ML-r2SCAN+rVV10 predicts that amorphous tungsten-silver-selenium (63 at.% W, 21 at.% Ag and 16 at.% Se) (remark: a learned potential made the glass) has a mass per unit volume of 13.9 g cm⁻³.
ML-r2SCAN+rVV10 with HSE06 band edges gives 1L PtS<sub>2</sub> contacted by ZrC(100) (remark: this method failed a lab check) an electron injection barrier of 0.6 eV.
ML-r2SCAN with HSE06 band edges predicts that Pm on the Mg site in monoclinic BaMg<sub>3</sub>TiN<sub>4</sub> (Cm) (remark: further charges may be stable; 4f levels left out) has a (0/+1) level relative to the valence band maximum of 3.0 eV.
ML-r2SCAN predicts that hexagonal Nb<sub>2</sub>Fe<sub>3</sub>Ru (P6<sub>3</sub>/mmc) has an ω<sub>p</sub> of 2.1 eV.
ML-r2SCAN+U gives rhombohedral Ag<sub>2</sub>Cd<sub>3</sub>Cl<sub>8</sub> (R-3m) an electron effective mass of 0.3 m₀.
ML-r2SCAN predicts that Al alloyed with La (T = 900 K) has a Gibbs free energy of grain boundary segregation of -1.8 eV.
an ML model of a dielectric-dependent hybrid with spin–orbit coupling predicts that LaScO3/CaSnO3 on SrTiO3(001) (remark: this method failed a lab check) has an electron barrier from LaScO<sub>3</sub> into CaSnO<sub>3</sub> of -2.0 eV.
ML-r2SCAN predicts that tetragonal Sc<sub>8</sub>Si (I4/mmm) has an ω<sub>p</sub> of 2.0 eV.
ML-r2SCAN predicts that orthorhombic Zr<sub>14</sub>Zn<sub>3</sub>Mo<sub>6</sub>W (Immm) has an elastic shear modulus of 44 GPa.
ML-HSE06 with spin–orbit coupling gives In<sub>0.25</sub>Ga<sub>0.75</sub>As<sub>0.8125</sub>P<sub>0.1875</sub>/Al<sub>0.5</sub>Ga<sub>0.5</sub>As<sub>0.8125</sub>Sb<sub>0.1875</sub>, (110) orientation, at the in-plane lattice constant of GaP (remark: this method failed a lab check) an electron barrier from In<sub>0.25</sub>Ga<sub>0.75</sub>As<sub>0.8125</sub>P<sub>0.1875</sub> into Al<sub>0.5</sub>Ga<sub>0.5</sub>As<sub>0.8125</sub>Sb<sub>0.1875</sub> of -0.1 eV.
ML-r2SCAN gives tetragonal TlGa<sub>2</sub>AlAs<sub>4</sub> (I-4) (remark: without LO-TO splitting) a highest optical phonon frequency at Γ of 340 cm⁻¹.
ML-r2SCAN, averaged at 300 K, over all directions predicts that Mg2SrZnS4 (I-42m) has an average hole effective mass of 1.1 m₀.